Surrogate-model predictions

Compound & Method & Remark & Work of separation [J m-2] \\
\hline
NbSi$_2$ (10-10) on Ag$_2$GeS$_3$ (100) & ML-predicted r2SCAN+rVV10 & this method failed a lab check: work of separation & 1.6 \\
YMg (110) on RuGe (110) & ML-predicted r2SCAN+rVV10 & this method failed a lab check: work of separation & 2.91 \\
Pnma Ir2Si(010) on R-3c LaAlO3(11-20) & ML-predicted r2SCAN+rVV10 & this method failed a lab check: work of separation & 1.56 \\
SrMg (111) on MoSe$_2$ (0001) & ML-predicted r2SCAN+rVV10 & this method failed a lab check: work of separation & 0.94 \\
Au (111)–GaN (11−20) interface & ML-predicted r2SCAN+rVV10 & this method failed its lab check & 1.33 \\
MgCN$_2$ (01-12) on RbSmO$_2$ (10-14) & ML-predicted r2SCAN+rVV10 & - & 0.59 \\
LaOF (100) on ZnTe (100) & ML-predicted r2SCAN+rVV10 & - & 0.89 \\
P-4m2 InGaSb2(100) [zincblende (110)] on Pna21 ZnCl2(010) & ML-predicted r2SCAN+rVV10 & - & 0.54 \\
Ho (0001) on HoTe (100) & ML-predicted r2SCAN+rVV10 & - & 1.47 \\
Sr$_3$As$_4$ (110) on monoclinic Ga$_2$O$_3$ (100) & ML-predicted r2SCAN+rVV10 & - & 0.74 \\
AlB$_2$ (10-12) on Zn$_2$SnO$_4$ (001) [spinel (100)] & ML-predicted r2SCAN+rVV10 & this method failed a lab check: work of separation & 2.24 \\
Ca(111) on Si-ended RuSi(111) (caesium chloride structure) & ML-predicted r2SCAN+rVV10 & this method has passed no lab check, and failed one on pairs that react & 2.79 \\
YZn (100) on NaLuS$_2$ (10-14) & ML-predicted r2SCAN+rVV10 & this method failed a lab check: work of separation & 1.12 \\
W$_5$Si$_3$ (100) on NaF (100) & ML-predicted r2SCAN+rVV10 & this method failed a lab check: work of separation & 0.62 \\
Fd-3m PrMg2(110) on C2/m CuAl(11-2) & ML-predicted r2SCAN+rVV10 & - & 2.76 \\
Zr$_2$Ni (110) on MgPd (111) & ML-predicted r2SCAN+rVV10 & - & 3.35 \\